Surrogate-model predictions

Formula; Symmetry; System; Theory; Remark; Result
wurtzite GaN; P63mc; Si_Ga-Ta_Ga pair; estimated HSE06; -; binding energy in the neutral charge state 0.12 eV
wurtzite AlN; -; interstitially diffusing O [+2]; ML-estimated r2SCAN; -; activation energy for migration 2.33 eV
LiTaO3; R3c; Ga migration by the interstitial mechanism, rhombohedral, charge +1; surrogate HSE06; -; migration barrier 1.22 eV
ZrN; Fm-3m; sodium migration by the vacancy mechanism, rock-salt, on N's site, paired with a vacancy of N; ML-predicted r2SCAN; -; hopping barrier for long-range diffusion 3.5 eV
TiSi2; Fddd; Te migration by the vacancy mechanism, C54, on Si's site, paired with a vacancy of Si; surrogate r2SCAN; -; hopping barrier for long-range diffusion 1.14 eV
silicon; -; interstitial Fe adjacent to interstitial Co; estimated HSE06; -; fixed-charge binding energy (q = +2) -0.18 eV
m-ZrO2; -; B_Zr-P_Zr pair; ML-predicted HSE06; -; complex binding energy with E_F at the conduction band's bottom 0.26 eV
wurtzite ZnO; -; first-neighbour pair formed by the C_O substitutional defect and an interstitial Li atom; ML-estimated HSE06; -; binding energy (positive if they attract) (C_O(+4) + Li_i(+1) → C_O–Li_i(+5)) -1.24 eV
polar orthorhombic HfO2; -; Ta at a Hf site beside Re on the Hf site; ML-estimated HSE06; shallow levels aren't counted; transition level above valence band (-6/-8) 5.8 eV
germanium; -; complex of a single Te atom replacing Ge and the Co interstitial at nearest-neighbour separation; estimated HSE06; -; E_B (neutral) -0.12 eV
bixbyite Sc2O3; -; complex of one Al atom in place of a host Sc atom and S occupying one O site at nearest-neighbour separation; ML-HSE06; -; charge-conserving binding energy for Al_Sc(0) + S_O(+4) → Al_Sc–S_O(+4) 1.61 eV
sapphire (Al2O3); -; single F interstitial and the K-on-Al substitution on neighbouring sites; ML-estimated HSE06; shallow levels aren't counted; -2/-3 thermodynamic level (from VBM) 3.09 eV
zinc-blende GaAs; F-43m; Nb_Ga-Ni_Ga pair; ML-estimated HSE06; -; energy released by the reaction Nb_Ga(+1) + Ni_Ga(-1) → Nb_Ga–Ni_Ga(0) 0.29 eV
3C-SiC; -; Mg substituting for C next to Si occupying one C site; ML-estimated HSE06; -; neutral-state association energy 0.93 eV
Nb; Im-3m; vacancy-mediated Au diffusion, bcc, on Nb's site, paired with a vacancy of Nb; estimated r2SCAN; -; migration barrier 1.31 eV
rutile SnO2; -; Ag on Sn's site next to interstitial Cr; estimated HSE06; shallow levels aren't counted; charge transition level (0/-1) below the conduction band minimum 0.77 eV
hexagonal La2O3; -; P interstitial with charge +1; estimated HSE06; -; migration enthalpy 1.23 eV
α-quartz SiO2; P3221; substitutional Ge on the Si site directly beside Ca substituting for Si; estimated HSE06; -; binding energy for Ca_Si(-1) + Ge_Si(0) → Ca_Si–Ge_Si(-1) 0.2 eV
beta-Ga2O3; C2/m; complex of B in place of one Ga atom and a N atom at an interstitial site; ML-predicted HSE06; shallow levels aren't counted; +3/+2 level relative to the VBM 0.61 eV
GaP; F-43m; migration of interstitial Sn, zinc-blende, charge +1; ML-estimated r2SCAN; -; diffusion barrier 0.99 eV
2H-MoS2; P63/mmc; C_S substitution paired with a Sr_Mo substitution; ML-HSE06; -; binding energy (positive if they attract) (C_S(0) + Sr_Mo(0) + h⁺ → C_S–Sr_Mo(+1)) 1.58 eV
zinc-blende ZnTe; -; Ge occupying one Zn site next to the As_Zn substitutional defect; surrogate HSE06; -; association energy for As_Zn(-1) + Ge_Zn(0) → As_Zn–Ge_Zn(-1) 0.21 eV
tetragonal SrTiO3; -; Ta_Ti-V_O pair; ML-estimated HSE06; -; energy lowering upon pairing, Ta_Ti(+1) + v_O(+2) → Ta_Ti–v_O(+3) -0.23 eV
2H-WSe2; P63/mmc; Zn occupying one W site and Mo substituting for W on neighbouring sites; ML-predicted HSE06; -; complex binding energy, Mo_W(0) + Zn_W(0) → Mo_W–Zn_W(0) 0.04 eV